Learned estimates of DFT results (not calculations):

With ML-DFT-r2SCAN, we obtain for Al₃CdSi₂As₇ [I4̄] a Young's modulus of 87 GPa. With ML-DD-RSH-CAM, we obtain for Li vacancy in LiCa2C3H [P4/mbm] (remark: further charges may be stable) a transition level below conduction band (0/-1) of 2.12 eV. With ML-DFT-r2SCAN, we obtain for Sc₂ZrRu₃ [P3̄m1] a Curie Weiss temperature of 110 K. Calculations on Na₂LaBiTe₄ [P2/m] with ML-r²SCAN+rVV10 shifted to the HSE06 gap yield a refractive index at long wavelengths of 3.05. With ML-r²SCAN+U, we obtain for Sr₂NiIrO₆ [I4/m] a vibrational free energy (600 K) of -73 meV/atom. Calculations on InAlMoO6 [P42nm] with ML-r²SCAN shifted to the HSE06 gap yield a refractive index at long wavelengths of 2.31. With ML-r²SCAN+rVV10, we obtain for K₂CaCdSb₂ [P6₃mc] a cohesive energy with spin-orbit coupling of 2.55 eV/atom. With ML-r²SCAN+U, we obtain for BiNiB₃O₇ [Aem2] a vibrational free energy (1000 K) of -102 meV/atom. Calculations on Y₆Zn₅Sn [Cmmm] with ML-DFT-r2SCAN yield an interband ε2 (3 eV) of 14.5. With ML-DFT-r2SCAN, we obtain for Ni₅Pt₆Al [Immm] a reflectance (450 nm) of 62.2 %. With ML-r²SCAN+U, we obtain for La₂Ni₃O₈ [C2/m] a hole polaron binding of 120 meV. With ML-DFT-r2SCAN, we obtain for Sc₂Zn₁₆Sn [R3m] a states at the Fermi level of 0.240 per eV per atom.